Learned estimates of DFT results for known or invented materials (not calculations).

Compound  Space group  Case  Functional  Result
Pt6Cr5Al  Immm  -  ML-DFT-r2SCAN  predicted band gap 0.00 eV
Lu3Be2Pt3  Cmcm  -  ML-DFT-PBEsol  predicted band gap 0.00 eV
Fe3CrC2O4F12(010) surface  Cm  from the bulk band edges  ML-r²SCAN+rVV10  ionization potential 8.26 eV
orthorhombic Sb2Se3(100)/tetragonal Sr3SiO5(110) junction  -  -  ML-r²SCAN+rVV10 with HSE06 band edges  valence offset (film less substrate) 0.79 eV